formula & space group & system & theory & remark & result \\
\hline
Sr$_{0.5}$Ca$_{0.5}$SnO$_3$/Ba$_{0.5}$Pb$_{0.5}$TiO$_3$, strained to BaSn$_{0.25}$Ge$_{0.75}$O$_3$ (001) & - & - & an ML model of a dielectric-dependent hybrid + SOC & this method failed a lab check & conduction band step from Sr$_{0.5}$Ca$_{0.5}$SnO$_3$ to Ba$_{0.5}$Pb$_{0.5}$TiO$_3$ -0.58 eV \\
amorphous Si48Al40Ti12 oxide & - & - & ML-r²SCAN & a learned potential made the glass & E$_{form}$ -3.01 eV per atom \\
ordered K$_{0.5}$Na$_{0.5}$F & P6$_3$/mmc & - & ML-r2SCAN+rVV10 & - & estimated band gap 6.93 eV \\
SrReGa$_2$O$_6$ & Cmc2$_1$ & - & ML-r²SCAN & - & estimated band gap 1.67 eV \\
nickel(II) metavanadate & Pbcn & (011) facet, from the bulk band edges & ML-r²SCAN & - & ionization potential 7.81 eV \\
Na$_5$Hg$_3$As$_3$SeO$_{16}$ & Cmcm & (023) facet, from the bulk band edges & ML-HSE & - & ionization potential 7.23 eV \\
a-Si$_{0.68}$Al$_{0.32}$O$_{0.74}$N$_{0.74}$ & - & - & ML-r2SCAN+rVV10 & a learned potential made the glass & E$_{form}$ -2.01 eV per atom \\
RbCoCrF$_6$ & C2/m & - & ML-r2SCAN+U+rVV10 & - & hole effective mass m$_p$* 20.0 m_e \\
SrMoO$_4$(112) with a Na(110) overlayer & - & - & ML-r2SCAN+rVV10 with HSE06 band edges & - & Schottky barrier Φ$_n$ 0.35 eV \\
a-Se$_{54}$Te$_{41}$Si$_5$ & - & - & ML-r2SCAN with HSE06's shift & a learned potential made the glass; this method failed a lab check & estimated Tauc gap 0.81 eV \\
sillenite Bi$_{12}$SiO$_{20}$(100) with a fcc Cu(110) overlayer & - & - & ML-r2SCAN+rVV10 with HSE06 band edges & this method failed a lab check & Schottky barrier Φ$_n$ 0.84 eV \\
Cd$_2$NbSbO$_7$ & Imma & - & ML-r²SCAN & - & modulus of rigidity 90 GPa \\
C$_{12}$H$_6$O$_4$·2H$_2$O & P$\bar{1}$ & - & ML-r²SCAN & - & ε$_{elec}$ from r2SCAN 2.97 \\
ZnNbF6 & P42nm & Zn vacancy & ML-HSE & further charges may be stable & (0/1−) level relative to the valence band maximum 0.79 eV \\
FeNbSe$_2$ & Pmna & - & ML-r2SCAN+rVV10 & - & free-carrier plasma frequency 1.52 eV \\
C2H6BiN9PtS & P-1 & - & ML-HSE & - & estimated band gap 2.80 eV \\
amorphous Si19Se68Pb13 & - & - & ML-r2SCAN with HSE06's shift & a learned potential made the glass; this method failed a lab check & estimated Tauc gap 1.56 eV \\
MnZrO$_3$ & R$\bar{3}$ & - & ML-PBEsol+U & - & static ε$_r$ 19.5 \\
CdTe(110)–Ta$_2$Si interface & - & - & ML-r²SCAN & - & interfacial energy 1.50 J/m^2 \\
MgMn$_5$Ga$_2$FeRh$_3$ & P6/mmm & - & ML-r²SCAN & - & ΔE$_f$ -0.32 eV per atom \\
Pm-3m ZrRu(100) on P-4m2 CdZnTe2(100) [zincblende (110)] & - & - & ML-r2SCAN+rVV10 & this method failed a lab check & ideal work of separation (W$_{sep}$) 2.25 J/m^2 \\
AlGaN$_2$(000$\bar{1}$)–NiBi$_2$ interface & - & - & ML-r2SCAN with HSE06 band edges & this method failed a lab check & Schottky barrier Φ$_n$ 2.60 eV \\
YSc$_3$O$_6$ & Ibam & - & ML-r²SCAN & without LO-TO splitting & maximum zone-center phonon frequency (no LO-TO splitting) 701 cm⁻¹ \\
amorphous La83Sr17 oxide & - & - & ML-r²SCAN & a learned potential made the glass & static relative permittivity 23.8 \\
RhGaO3 & R-3c & - & ML-r²SCAN & - & optical dielectric constant 7.19 \\
Na$_2$ZnGeO$_4$ & Pc & - & ML-r2SCAN+rVV10 & - & isotopically pure average lattice thermal conductivity at 300 K (r2SCAN, BTE) 6.6 W/mK \\
PdAu & Pmma & (110) facet & ML-r²SCAN & - & vacuum work function 5.28 eV \\
amorphous Al0.9Hf0.1O1.55 on monolayer MoSe2 & - & - & ML-r2SCAN with hybrid band edges & a learned potential made the glass; this method failed a lab check & conduction band offset (Al$_{0.9}$Hf$_{0.1}$O$_{1.55}$ relative to MoSe$_2$) 1.81 eV \\
Mg-terminated KMgF$_3$(001) with a CuPd(110) overlayer & - & - & ML-r2SCAN+rVV10 with HSE06 band edges & - & Schottky barrier Φ$_n$ 4.93 eV \\
Mg3CdSe4 & P-43m & Mg migration by the interstitial mechanism, charge: 2, path: the easiest & ML-HSE06 on a learned potential's paths & - & diffusion energy barrier 0.96 eV \\
CaFeN & P4$_2$/mmc & (001) facet & ML-GGA-PBEsol & - & vacuum work function 1.89 eV \\
a-P$_2$O$_5$-SnO$_2$-Ta$_2$O$_5$ (molar ratio 46.8:41.3:11.9) & - & - & ML-r2SCAN+rVV10 & a learned potential made the glass & gravimetric density 4.18 g/cc \\